crystal & space group & theory & result \\
\hline
rock salt KF & - & ML-r2SCAN shifted to the HSE06 gap & photovoltaic efficiency limit of a 0.5 μm film from direct optical transitions 0 % \\
ZrTi$_2$Rh$_2$Ag$_3$ & P4mm, No. 99 & ML-r2SCAN & lowest plasmon frequency 11 eV \\
Sr7BeZn2O11 & I-42m & ML-r2SCAN & m*$_{pol}$ (electron) 2.3 mₑ \\
Lu$_3$Al$_4$Si$_{13}$ & Pm-3n, No. 223 & ML-r2SCAN & real part of the relative permittivity at 633 nm -2 \\
Sr$_3$Si$_2$AgGe$_7$ & R3, No. 146 & ML-r2SCAN & interband part of Im ε(ω) at a photon energy of 0.5 eV 49 \\
Al$_2$BBi & P4/mmm, No. 123 & ML-r2SCAN+rVV10 & C$_{abs}$/V of a small sphere in water (700–1350 nm) 3.6 μm²/μm³ \\
Li$_4$MnCr$_9$Fe$_2$O$_{20}$ & P4/mmm, No. 123 & ML-r2SCAN+U & Fröhlich α (holes) 3 \\
Rb$_2$KHfOF$_5$ & P-1, No. 2 & ML-r2SCAN & estimated V(∂E$_g$^dir/∂V) -4.6 eV \\